Surrogate-model predictions

ML-HSE06 run on InGaZnO4 in P2/m, Ga on In's site next to W on In's site, an ordered alloy finished: binding energy (positive if they attract) (Fermi level at mid-gap) = 0.1 eV
ML-HSE06 run on zinc blende Si0.5Ge0.5, Be interstitial defect paired with substitutional vanadium on the Si site, an ordered alloy finished: binding energy (positive if they attract) (vanadium_Si(-1) + Be_i(0) → vanadium_Si–Be_i(-1)) = 0.5 eV